{"formula": "CuAg2Sn2 intermetallic", "sg": "P4/nmm, #129", "xc": "ML-HSE06", "estimated band gap [eV]": 0.00}
{"formula": "silver (Ag)", "sg": "I4/mmm, #139", "case": "Cu in dilute solid solution", "xc": "ML-r2SCAN", "heat of solution from its element [eV]": 0.41}
{"formula": "cesium periodate (CsIO4)", "sg": "I4_1/a, #88", "xc": "ML-r2SCAN", "static dielectric constant": 5.60}
{"formula": "GaB26As27", "sg": "F-43m, #216", "case": "temperature: 300", "xc": "ML-r2SCAN", "mean lattice thermal conductivity with one isotope of each element at 300 K by the Boltzmann equation in r2SCAN [W/(m K)]": 185}
{"formula": "amorphous Si78Mg22 oxynitride with 5% N", "xc": "ML-r2SCAN", "remark": "a learned potential made the glass", "estimated gap with tail states [eV]": 4.05}
{"formula": "SnO2–SiO2 glass (83 mol% SnO2, 17 mol% SiO2)", "xc": "ML-r²SCAN+rVV10", "remark": "a learned potential made the glass", "density [g/cm³]": 5.83}
{"formula": "magnesium titanium oxide MgTi2O4", "sg": "R3m, #160", "case": "(11-20)-oriented surface", "xc": "ML-r2SCAN", "work function [eV]": 3.09}
{"formula": "Ag4Zn15Al", "sg": "P4/mmm", "case": "Al and Ag on each other's sites, charge: 0", "xc": "ML-r2SCAN", "energy to exchange two nearby atoms [eV]": -0.14}